Output of a DFT surrogate (not first-principles results):

* hexagonal FeK₄Te₃ (P6̄m2), at 300 K: ML-r²SCAN isotopically pure lattice thermal conductivity 0.82 W/(m K)
* orthorhombic HfRhSi (Pnma), (013) facet: ML-r²SCAN work function 4.21 eV
* glassy boron yttrium oxide (B₀.₆₇Y₀.₃₃O₁.₅): ML-r²SCAN with HSE06's shift (remark: a learned potential made the glass; this method failed a lab check) predicted Tauc gap 6.65 eV
* trigonal ClLaO₃S (P3̄1m): ML-r²SCAN (remark: without LO-TO splitting) highest zone-center phonon 1086 cm-1
* triclinic As₉Ca₆KMg₃Rb₂Sr₃ (P1̄): ML-HSE predicted band gap 1.85 eV
* Zn₀.₀₆₂₅Cd₀.₉₃₇₅Se/In₀.₅₆₂₅Ga₀.₄₃₇₅As grown on Zn₀.₂₅Cd₀.₇₅Se(001): ML-HSE06 with spin–orbit coupling (remark: this method failed a lab check) hole barrier from the first layer into the second -0.80 eV
* solid solution of yttrium in tungsten at a temperature of 450 K: ML-r²SCAN free energy of segregation to grain boundaries -1.87 eV
* C3H8ON2 (P21212): ML-r²SCAN electron effective mass 1.77 m_e
* tetragonal Ca₄FKLi₄O₁₆Sb₄ (I4/m): ML-r²SCAN shear modulus 55 GPa
* trigonal Al₃BeCaScSi₄ (P3m1): ML-r²SCAN predicted band gap 0.00 eV
* glassy zirconium yttrium hafnium oxide (Y/(Zr+Y+Hf) = 0.32, Hf/(Zr+Y+Hf) = 0.25): ML-r²SCAN+rVV10 (remark: a learned potential made the glass) formation energy -3.76 eV/atom
* monoclinic O₈PdTeW (C2): ML-r²SCAN shear modulus 65 GPa
* P-3m1 PtSe2(0001) on Pbcn MgNb2O6(010): ML-r²SCAN+rVV10 with HSE06 band edges (remark: this method failed a lab check) electron barrier 1.93 eV
* trigonal La₂O₃ (011̄1) on monoclinic Lu₂SiO₅ (101̄): ML-r²SCAN+rVV10 with HSE06 band edges valence offset (film less substrate) 0.91 eV
* glassy IGZO (In:Ga:Zn = 44:42:14): ML-r²SCAN+rVV10 (remark: a learned potential made the glass) formation energy -1.85 eV/atom
* trigonal Co₂Fe₃Ge (P3̄m1), (112̄1) facet: ML-r²SCAN surface energy 2.37 J/m2